- ZrN(100)/Sc2O2S(0001) stack: ML-r2SCAN+rVV10 with HSE06 band edges (remark: this method failed a lab check) electron injection barrier 0.4 eV
- ZrN(100)/BaGeF6(01-12) stack: ML-r2SCAN+rVV10 with HSE06 band edges (remark: this method failed a lab check) electron injection barrier 1.1 eV
- P63/mmc Ru(0001) on Fm-3m CaF2(111), fit 4: ML-r2SCAN+rVV10 with HSE06 band edges (remark: this method failed a lab check) electron injection barrier 3.7 eV
- monoclinic MoO2(10-1)/AlAsO4(0001) stack: ML-r2SCAN+rVV10 with HSE06 band edges (remark: this method failed a lab check) electron injection barrier 2.2 eV